# Surrogate-model predictions for possibly hypothetical materials

## O8P2W (C2/m), point defect H_i
ML-hybrid DFT (HSE06) results
remark: further charges may be stable
charge-state transition level (+/0) referenced to the VBM: 2.64 eV

## amorphous AlHfLaSiON (27.1 at.% Al, 4.3 at.% Hf, 4.3 at.% La, 3.5 at.% Si, 56.5 at.% O and 4.3 at.% N)
ML-r²SCAN+rVV10 results
remark: a learned potential made the glass
ρ: 4.39 g/cm^3

## hexagonal Si3N4(10-10)/cubic BAs(111)A interface, coincidence cell 2
ML-r²SCAN+rVV10 with HSE06 band edges results
valence band step from BAs to Si3N4: -2.17 eV

## CuEr2Ge4O12 (P-1)
ML-DFT (r2SCAN) results
electron band mass: 12.0 m0

## Ge2N3H (Cmc21)
ML-DFT (r2SCAN) results
high-frequency dielectric constant: 4.22

## amorphous IGTO (Sn:In:Ga = 62:23:15)
ML-r²SCAN+rVV10 results
remark: a learned potential made the glass
Young's modulus of elasticity: 125 GPa

## AlIn2S6Sc (C2/c)
ML-r²SCAN+rVV10 results
electron band mass: 0.96 m0

## LaMgCrSnO6 (Pc), (010) surface, from the bulk band edges
ML-r²SCAN+U results
ionisation energy: 5.78 eV

## amorphous InSrON (30.7 at.% In, 12.6 at.% Sr, 52.7 at.% O and 4 at.% N)
ML-r²SCAN+rVV10 results
remark: a learned potential made the glass
ρ: 6.09 g/cm^3

## cubic RbH(110)/cubic MgSe(100) interface
ML-r²SCAN+rVV10 with HSE06 band edges results
valence band step from MgSe to RbH: -1.32 eV

## KTaO3/Ba0.5Sr0.5Zr0.25Sn0.75O3 heterojunction, pseudomorphic on Sr0.5Pb0.5HfO3(001)
an ML model of a dielectric-dependent hybrid + SOC results
remark: this method failed a lab check
conduction band step from KTaO3 to Ba0.5Sr0.5Zr0.25Sn0.75O3: 0.98 eV

## SrCu2SiS4 (I222), Sr vacancy, in the growth that favours it most
ML-r²SCAN with HSE06 band edges results
remark: further charges may be stable
formation energy with the Fermi level at midgap: -0.92 eV